Estimated by a model fitted to DFT

{"formula": "HfZrO4", "sg": "Pc", "case": "N substituting for O adjacent to In on the Hf sublattice, an ordered alloy", "xc": "ML-HSE06", "remark": "shallow levels aren't counted", "position of the 0/-2 level above the VBM [eV]": 2.18}
{"formula": "4H-SiC", "case": "Cu on the Si site paired with a Si vacancy [0]", "xc": "ML-r2SCAN", "migration enthalpy [eV]": 3.77}
{"formula": "crystalline InGaZnO4, with Ga and Zn ordered in rows", "case": "Sc at a site normally held by Zn as a nearest neighbour of Sb occupying one Zn site", "xc": "surrogate HSE06", "remark": "shallow levels aren't counted", "transition level above valence band (+4/+2) [eV]": 1.78}
{"formula": "monoclinic Ga2O3", "case": "Li-on-Ga substitution immediately neighbouring the B-on-Ga substitution", "xc": "surrogate HSE06", "remark": "shallow levels aren't counted", "thermodynamic charge transition level (+2/+1) from the valence band [eV]": 0.55}
{"formula": "wurtzite AlN", "case": "Hf_Al-Sn_Al complex", "xc": "ML-HSE06", "equilibrium binding energy at the conduction band's bottom [eV]": 1.27}
{"formula": "Pt", "sg": "Fm-3m", "case": "Ag on the Pt site paired with a Pt vacancy, fcc", "xc": "estimated r2SCAN", "migration energy [eV]": 1.47}
{"formula": "silicon", "case": "extra Na atom between lattice sites in the first coordination shell of a single Si vacancy", "xc": "estimated HSE06", "remark": "shallow levels aren't counted", "thermodynamic charge transition level (+1/0) from the valence band [eV]": 0.23}
{"formula": "TiSi2", "sg": "Fddd", "case": "Pd_Si–V_Si complex, C54", "xc": "surrogate r2SCAN", "rate-limiting migration barrier [eV]": 1.27}